Surrogate-model predictions

[ML-predicted r2SCAN+rVV10] Pbcn FeAl₃Si₂(110)/I4/mmm MoSi₂(101) interface: work of separation = 3.09 J m-2
[ML-predicted r2SCAN+rVV10] I4/mcm Nb5Si3(110) on Pm-3m YZn(111): work of separation = 3.16 J m-2
[ML-predicted r2SCAN+rVV10] Ce(001) on top of PdSi(011) (remark: this method has passed no lab check, and failed one on pairs that react): work of separation = 3.14 J m-2
[ML-predicted r2SCAN+rVV10] Pm-3m NbIr3(110) on I-42d CuAlS2(101) (remark: this method failed a lab check: work of separation): work of separation = 2.29 J m-2